Approximate values from a learned model

| Compound | Space group | System | Method | Remark | Result |
|---|---|---|---|---|---|
| RbKZnI$_{4}$ | P2$_{1}$/m, No. 11 | - | ML-r²SCAN+rVV10 | - | shear modulus 5.2 GPa |
| bilayer PdTeS | - | - | ML-r²SCAN+rVV10 | this method failed a lab check | work of separation 0.546 J/m² |
| Cu$_{2}$Na$_{2}$AsO$_{3}$ | C2, No. 5 | - | ML-HSE06 with spin-orbit coupling where it matters, averaged at 300 K, over all directions | - | mean hole mass in HSE06 1.67 mₑ |
| a-Ho$_{0.9}$La$_{0.1}$O$_{0.91}$N$_{0.39}$–GaN interface | - | - | ML-r²SCAN with hybrid band edges | a learned potential made the glass; this method failed a lab check; 4f levels left out | electron barrier 0.82 eV |
| CaTiZnIn | P4/nmm, No. 129 | - | ML-r²SCAN | - | shear modulus 31.2 GPa |
| Au (111) on top of CoF$_{2}$ (101) | - | - | ML-r²SCAN+rVV10 | this method failed a lab check | work of separation 0.68 J/m² |
| BiGaSe$_{3}$ | Ama2, No. 40 | - | ML-HSE | - | electronic permittivity 8.1 |
| Si (100) covered by HfRh, with As segregation | - | - | ML-r²SCAN | - | interface energy 0.25 J/m² |
| amorphous Ga$_{0.09}$Ge$_{0.48}$P$_{0.43}$ | - | - | ML-r²SCAN+rVV10 | a learned potential made the glass | formation energy -0.03 eV/atom |
| Ca$_{5}$Bi$_{2}$I$_{4}$ | P2/m, No. 10 | H interstitial defect | an ML model of the study of a defect (r²SCAN+rVV10, against HSE06's band edges) | further charges may be stable | defect's formation energy in mid-gap, under the growth that favours it 0.94 eV |
| ZrW$_{2}$ (111) on top of ZnGeN$_{2}$ (120) | - | - | ML-r²SCAN+rVV10 | this method failed a lab check | work of separation 4.21 J/m² |
| Al$_{0.0625}$Ga$_{0.9375}$As$_{0.25}$P$_{0.75}$/AlP heterojunction grown on In$_{0.0625}$Al$_{0.9375}$P(001) | - | - | ML-HSE06 + spin-orbit coupling | this method failed a lab check | hole barrier from the first layer into the second 0.73 eV |
| ZnMn$_{3}$Te$_{4}$ | P$\bar{4}$3m, No. 215 | native Zn interstitial, under the most favorable growth conditions for the defect | ML-r²SCAN+rVV10 with HSE06 band edges | further charges may be stable | formation energy with Fermi level in mid gap 2.04 eV |
| ZnIn$_{2}$Se$_{4}$ (100) with a V$_{2}$AlC (0001) overlayer | - | - | ML-r²SCAN+rVV10 with HSE06 band edges | this method failed a lab check | electron barrier 0.70 eV |
| Ca2CdO6W | P21/c | H_i, Δμ at the growth limit of lowest defect ΔHf | ML-r²SCAN with HSE06 band edges | further charges may be stable | formation energy with Fermi level in mid gap 0.29 eV |
| LiPH$_{2}$O$_{2}$ (2L) | - | - | ML-r²SCAN+rVV10 | this method failed a lab check | work of separation 0.153 J/m² |
| Ru$_{5}$PtAu$_{6}$ | Immm, No. 71 | - | ML-r²SCAN | - | plasma frequency 3.83 eV |
| amorphous As17Ge19Se64 | - | - | ML-r²SCAN with HSE06's shift | a learned potential made the glass; this method failed a lab check | estimated Tauc gap 1.69 eV |
| LaCuHg7Zn7O8Te8 | Cm | (110) surface | ML-r²SCAN | - | surface energy 0.29 J/m² |
| GaAs0.8125P0.1875/In0.125Al0.125Ga0.75As on Ge(110) | - | - | ML-HSE06 + spin-orbit coupling | this method failed a lab check | electron barrier from the first layer into the second -0.06 eV |
| PbZrO$_{3}$/PbHf$_{0.25}$Ge$_{0.75}$O$_{3}$ heterojunction grown on SrTiO$_{3}$(001) | - | - | an ML model of a dielectric-dependent hybrid + spin-orbit coupling | this method failed a lab check | electron barrier from the first layer into the second -0.33 eV |
| KTa0.25Nb0.75O3/PbHf0.25Ge0.75O3 on Sr0.5Ca0.5HfO3(001) | - | - | an ML model of a dielectric-dependent hybrid + spin-orbit coupling | this method failed a lab check | electron barrier from the first layer into the second 0.63 eV |
| Sc$_{2}$SeS$_{2}$ | C2/m, No. 12 | Se-site vacancy | ML-r²SCAN with HSE06 band edges | further charges may be stable | transition level above valence band (0/-1) 2.00 eV |
| a-Al$_{0.8}$Hf$_{0.2}$S$_{1.6}$–1L MoTe$_{2}$ interface | - | - | ML-r²SCAN with hybrid band edges | a learned potential made the glass; this method failed a lab check | electron barrier 0.98 eV |
| Sc$_{2}$GaN$_{3}$ | P2/m, No. 10 | N antisite on the Ga site | ML-HSE | further charges may be stable | transition level above valence band (+1/0) 0.96 eV |
| AlP (001) covered by LaSi | - | - | ML-r²SCAN | - | interface energy -0.13 J/m² |
| Tl2Hg3Te4 | C2/c | (110) surface | ML-r²SCAN | - | surface energy 0.18 J/m² |
| Fe$_{6}$Ir$_{7}$Ga | R$\bar{3}$, No. 148 | (2$\bar{1}$$\bar{1}$6) slab | ML-r²SCAN | - | surface energy 2.40 J/m² |
| CsW(O$_{2}$)F$_{5}$ | Cm, No. 8 | Ba incorporated on the Cs sublattice | ML-r²SCAN with HSE06 band edges | further charges may be stable | transition level above valence band (0/-1) 4.52 eV |
| TaZnGa2 | I-4m2 | - | ML-r²SCAN | - | plasma frequency 4.72 eV |
| Cs$_{3}$TlY$_{2}$Te$_{6}$ | C2/c, No. 15 | - | ML-HSE | - | estimated band gap 0.84 eV |
| amorphous Ni$_{0.08}$Si$_{0.92}$ (density 2.424 g/cm³) | - | - | ML-r²SCAN | a learned potential made the glass | static dielectric constant 18.2 |